Estimates, from a fitted model

Columns: ML-estimated Debye temperature Θ_D [K]; ML-estimated shear modulus [GPa]; ML-estimated formation energy [eV/atom]
C8 Ni11 (No. 55) | 474, 82, 0.12
As2 Ba2 Mn1 N2 Zn2 | 264, 40.6, -0.72
Mo1 Pd1 Si1 V1 | 387, 88, -0.44
KZr2Se6 | 182, 14.9, -1.31
Nb6LuSn6 | 348, 74, -0.36
Fe1 Ni1 O8 Rb1 V2 | 390, 34.7, -2.12
Al<sub>0.81</sub>Mg<sub>0.2</sub>B<sub>0.495</sub>Ni<sub>0.495</sub> | 564, 79, -0.37
Nb1 Rh1 Ti1 Y1 | 240, 30.5, -0.40
Fe2 Pr1 Rh1 | 224, 31.1, -0.27
La1 Ti2 | 211, 19.8, 0.00
As3 Eu3 Mn4 O8 Te2 | 269, 31.4, -1.94
YbIn5Au | 176, 24.3, -0.39
Ta<sub>0.8</sub>F<sub>0.2</sub> | 286, 86, -0.72
Rh1 Se3 Y1 | 262, 39.7, -1.24
Cu3 Li1 Nb4 O12 | 417, 47.7, -2.32
As12 Ca5 Eu2 Ga2 Ni10 | 265, 38.7, -0.76
Ca2CuTe0.65W0.35O6 | 467, 63, -2.28
In1 Zn13 | 303, 36.8, -0.04
Ir2 La2 O7 | 391, 66, -2.30
DyIrIn | 215, 39.8, -0.71
Fe1 Sb1 (No. 194) | 316, 57, -0.08
S5AgSb3 | 187, 13.4, -0.26
Tb4Ti(SeS)4 | 262, 34.6, -2.00
Sr3CoAlO6 (R-3c) | 449, 68, -2.84